Output of a DFT surrogate:

Calculations on an YAs(110) slab (Fm-3m, no. 225) with ML-r²SCAN+rVV10 yield a work function Φ of 3.94 eV.

With ML-r2SCAN, we obtain for a body-centered cubic Pt(100) slab a work function Φ of 5.61 eV.